Estimated by a model fitted to DFT

Task: estimate the ML-estimated r2SCAN+rVV10 result for the MoTe2 (0001) (P6_3/mmc)/Cu2ZnSiS4 (010) (Pmn2_1) interface.
Answer: work of separation per unit area 0.37 J/m²

Task: estimate the ML-estimated r2SCAN+rVV10 result for the In (101) (I4/mmm)/P (010) (Cmce) interface (remark: this method failed a lab check: work of separation).
Answer: work of separation per unit area 0.54 J/m²

Task: estimate the ML-estimated r2SCAN+rVV10 result for the NbGa3 (001) (I4/mmm)/LaSe (100) (Fm-3m) interface.
Answer: work of separation per unit area 1.58 J/m²

Q: What does ML-estimated r2SCAN+rVV10 give for the Ac (111) (Fm-3m)/NiGe (101) (Pnma) interface?
A: The work of separation per unit area is 2.8 J/m².

Task: estimate the ML-estimated r2SCAN+rVV10 result for Pbcn Mo2C(010) on Fm-3m CaO(100) (remark: this method failed a lab check: work of separation).
Answer: work of separation per unit area 1.26 J/m²

Q: What does ML-estimated r2SCAN+rVV10 give for the SmRh (100) (Pm-3m)/KHoS2 (10-14) (R-3m) interface (remark: this method failed a lab check: work of separation)?
A: The work of separation per unit area is 1.61 J/m².

Task: estimate the ML-estimated r2SCAN+rVV10 result for the TaTe2 (20-1) (C2/m)/Fe4N (100) (Pm-3m) interface.
Answer: work of separation per unit area 1.68 J/m²

Q: What does ML-estimated r2SCAN+rVV10 give for the RuO2 (100) (P4_2/mnm)/CrSi2 (10-10) (P6_222) interface (remark: this method failed a lab check: work of separation)?
A: The work of separation per unit area is 4.05 J/m².

Q: What does ML-estimated r2SCAN+rVV10 give for the LaSn3 (100) (Pm-3m)/PrPt2 (100) (Fd-3m) interface?
A: The work of separation per unit area is 2.57 J/m².

Q: What does ML-estimated r2SCAN+rVV10 give for Pm-3m NdCd(110) on I4/mmm WSi2(110)?
A: The work of separation per unit area is 2.78 J/m².

Task: estimate the ML-estimated r2SCAN+rVV10 result for the CoSi (110) (P2_13)/LiI (100) (Fm-3m) interface (remark: this method failed a lab check: work of separation).
Answer: work of separation per unit area 0.34 J/m²

Task: estimate the ML-estimated r2SCAN+rVV10 result for the Ti3AlC (111) (Pm-3m)/Cu3Al (100) (Pmmn) interface.
Answer: work of separation per unit area 3.56 J/m²

Q: What does ML-estimated r2SCAN+rVV10 give for the InTe (111) (Fm-3m)/Si (110) (Fd-3m) interface (remark: this method failed a lab check: work of separation)?
A: The work of separation per unit area is 1.51 J/m².

Q: What does ML-estimated r2SCAN+rVV10 give for the CoSn2 (101) (I4/mcm)/PtTe (0001) (R-3m) interface?
A: The work of separation per unit area is 0.72 J/m².

Task: estimate the ML-estimated r2SCAN+rVV10 result for I4/mmm VNi3(112) on R-3m RbNdO2(10-14) (remark: this method failed a lab check: work of separation).
Answer: work of separation per unit area 1.24 J/m²

Q: What does ML-estimated r2SCAN+rVV10 give for the PtCoO2 (0001) (R-3m)/RhSi (111) (P2_13) interface?
A: The work of separation per unit area is 5.11 J/m².

Task: estimate the ML-estimated r2SCAN+rVV10 result for Pbca PdSe2(001) on I-4 ZnIn2Se4(001).
Answer: work of separation per unit area 0.48 J/m²

Task: estimate the ML-estimated r2SCAN+rVV10 result for the Ca3VN3 (010) (Cmcm)/ZnTiO3 (0001) (R-3) interface.
Answer: work of separation per unit area 2.04 J/m²

Task: estimate the ML-estimated r2SCAN+rVV10 result for the TaAs (103) (I4_1md)/GdNbO4 (010) (C2/c) interface (remark: this method failed a lab check: work of separation).
Answer: work of separation per unit area 0.83 J/m²

Q: What does ML-estimated r2SCAN+rVV10 give for Cmmm BiTi8O7(010) on P63/mmc LiO(0001) (remark: this method failed a lab check: work of separation)?
A: The work of separation per unit area is 0.95 J/m².

Task: estimate the ML-estimated r2SCAN+rVV10 result for the YbIn (111) (Pm-3m)/Nb (110) (Im-3m) interface.
Answer: work of separation per unit area 2.58 J/m²

Task: estimate the ML-estimated r2SCAN+rVV10 result for P63/mmc Ru(0001) on P6/mmm VB2(10-11).
Answer: work of separation per unit area 4.15 J/m²

Task: estimate the ML-estimated r2SCAN+rVV10 result for the ThNi2 (0001) (P6/mmm)/Ca3V2O8 (100) (C2/m) interface (remark: this method failed a lab check: work of separation).
Answer: work of separation per unit area 1.29 J/m²

Q: What does ML-estimated r2SCAN+rVV10 give for the BaTiO3 (100) (P4mm)/ErAuSn (110) (F-43m) interface?
A: The work of separation per unit area is 2.01 J/m².

Q: What does ML-estimated r2SCAN+rVV10 give for the InGaP2 (001) (P-4m2) [zincblende (100)]/BaH2 (100) (Pnma) interface?
A: The work of separation per unit area is 1.42 J/m².

Q: What does ML-estimated r2SCAN+rVV10 give for I41/amd SrCu2O2(100) on I41/a CaWO4(101)?
A: The work of separation per unit area is 0.9 J/m².

Task: estimate the ML-estimated r2SCAN+rVV10 result for the ZrO2 (110) (Pca2_1)/CsAu (110) (Pm-3m) interface.
Answer: work of separation per unit area 0.77 J/m²

Task: estimate the ML-estimated r2SCAN+rVV10 result for the InBi (001) (P4/nmm)/KLaTe2 (10-14) (R-3m) interface (remark: this method failed a lab check: work of separation).
Answer: work of separation per unit area 0.38 J/m²

Q: What does ML-estimated r2SCAN+rVV10 give for the BaPd (010) (Cmcm)/Nb3Au (110) (Pm-3n) interface?
A: The work of separation per unit area is 1.67 J/m².

Q: What does ML-estimated r2SCAN+rVV10 give for the AlGaN2 (010) (Pmc2_1) [wurtzite (10-10)]/C (111) (Fd-3m) interface?
A: The work of separation per unit area is 3.67 J/m².

Q: What does ML-estimated r2SCAN+rVV10 give for Fd-3m CoCr2O4(100) on Ibam SiSe2(010)?
A: The work of separation per unit area is 0.47 J/m².

Q: What does ML-estimated r2SCAN+rVV10 give for Fd-3m YNi2(111) on Pnma MgB4(100) (remark: this method failed a lab check: work of separation)?
A: The work of separation per unit area is 3.2 J/m².